Surrogate-model predictions

When the α-MoB-structured MoB(112)/TiAl(101) interface is calculated with ML-predicted r2SCAN+rVV10 (remark: this method has passed no lab check, and failed one on pairs that react), the work of separation is 4.23 J/m².

We ran ML-predicted r2SCAN+rVV10 on the cubic perovskite-structured KMgF3(110)/Ba(110) interface (remark: this method failed a lab check: a work of adhesion's change between two substrates) and found that its work of separation is 0.51 J/m².

When the rock salt-structured HfN(001)/Ir(001) interface is calculated with ML-predicted r2SCAN+rVV10 (remark: this method has passed no lab check, and failed one on pairs that react), the work of separation is 4.56 J/m².

When a Ti2GaC(10-10) [P63/mmc]/MgPd(110) [Pm-3m] stack is calculated with ML-predicted r2SCAN+rVV10, the work of separation is 2 J/m².

We ran ML-predicted r2SCAN+rVV10 on a ZrN(100) [Fm-3m]/ZrMo2(100) [Fd-3m] stack and found that its work of separation is 3.64 J/m².

We ran ML-predicted r2SCAN+rVV10 on a Hf2S(10-12) [P63/mmc]/ZrRu(100) [Pm-3m] stack and found that its work of separation is 5.04 J/m².

We ran ML-predicted r2SCAN+rVV10 on Fm-3m YH2(111) on P-3m1 Tm2O2S(0001) (remark: this method failed a lab check: work of separation) and found that its work of separation is 2.22 J/m².

When a WB(112) [I41/amd]/TbN(100) [Fm-3m] stack is calculated with ML-predicted r2SCAN+rVV10 (remark: this method failed a lab check: work of separation), the work of separation is 2.34 J/m².

We ran ML-predicted r2SCAN+rVV10 on a NbTe2(10-1) [C2/m]/W(100) [Im-3m] stack and found that its work of separation is 2.78 J/m².

When a TiAlN2(001) [P4/mmm] [rock salt (100)]/CuGaTe2(103) [I-42d] stack is calculated with ML-predicted r2SCAN+rVV10 (remark: this method failed a lab check: work of separation), the work of separation is 1.4 J/m².

When a HfSi(001) [Pnma]/Hf3Ge2(100) [P4/mbm] stack is calculated with ML-predicted r2SCAN+rVV10, the work of separation is 4.67 J/m².

When Ag(001) on N-ended Ti3AlN(111) (antiperovskite structure) is calculated with ML-predicted r2SCAN+rVV10 (remark: this method has passed no lab check, and failed one on pairs that react), the work of separation is 1.91 J/m².